Rough figures, taken from calculations and perturbed at random.

Turning to the La_Hf–Si_Hf center in HfO2 (Pca21, no. 29) (remark: the host may rearrange around La_Hf–Si_Hf(+1)), the approximate HSE06 hybrid DFT transition level above valence band (+1/0) amounts to 1.39 eV.
The value we adopt for the approximate PBE0 binding energy (positive if they attract) (Ge_Al(-3) + Ge_Al(-1) → Ge_Al–Ge_Al(-4)) of Ge on Al's site next to Ge on Al's site in α-Al2O3 (R-3c) (remark: some electrons of Ge_Al–Ge_Al(-4) may be the host's own; some electrons of Ge_Al(-3) may be the host's own) is about -0.70 eV.
The approximate r2SCAN+rVV10 value of the unrelaxed work of separation for a Tl(0001) contact to 1L-α-In2Se3 (tetrahedral In down) is 0.29 J/m².
Modelling an I41md NbAs(101) contact to Fm-3m HfO2(111) (remark: this method failed a lab check: a barrier's change between two metals on one substrate) with approximate r2SCAN+rVV10 with HSE06 band edges, one finds that the electron barrier is about 1.7 eV.
The approximate r2SCAN+rVV10 with HSE06 band edges value of the hole barrier for an I4/mmm TiAl3(112) contact to I4/mmm Ba4As2O(001) (remark: this method failed a lab check: a barrier's change between two metals on one substrate) is 0.9 eV.
Evaluating the valence offset (film less substrate) for P3121 GeO2(10-10) on P63/mmc WSe2(0001) with approximate r2SCAN+rVV10 with HSE06 band edges gives about -3.2 eV.
With exchange and correlation described by approximate r2SCAN meta-GGA, the segregation energy per defect for a Σ11(113) grain boundary in Cu with S for its tight atom is 0.19 eV.
We report the approximate r2SCAN meta-GGA upper bound on the migration barrier (in all three dimensions) for lithium interstitial migration in wurtzite BeO (charge state +1) as 1.0 eV.
In the case of the Sr_Zr–V_O center in monoclinic ZrO2, the binding energy (positive if they attract) (Sr_Zr(-2) + v_O(+1) → Sr_Zr–v_O(-1)) from approximate PBE0 is about 1.25 eV.
Approximate PBE0 | the F_O–V_Al center in theta-Al2O3 | binding energy (positive if they attract) (F_O(+1) + v_Al(-1) → F_O–v_Al(0)) | about 1.19 eV
Note on the Ca_Zr–Ta_Zr center in monoclinic ZrO2 (remark: the host may rearrange around Ca_Zr(0)): binding energy (positive if they attract) (between neutral defects) with approximate HSE06 hybrid DFT is about 3.42 eV.
